Machine-learning estimates, not calculations

{"compound": "monoclinic ZrO2", "space_group": "P21/c", "system": "Ca on Zr's site next to In on Zr's site", "method": "ML-HSE06", "remark": "shallow levels aren't counted", "transition level above valence band (0/-1) [eV]": 0.84}
{"compound": "orthorhombic hafnium oxide (HfO2)", "space_group": "Pca2_1, #29", "system": "Ag_Hf–Br_O center", "method": "ML-predicted HSE06", "remark": "shallow levels aren't counted", "transition level above valence band (-2/-4) [eV]": 5.66}
{"compound": "4H-SiC", "system": "Sc_C–V_C center", "method": "ML-predicted HSE06", "remark": "shallow levels aren't counted", "transition level above valence band (+2/+1) [eV]": 0.93}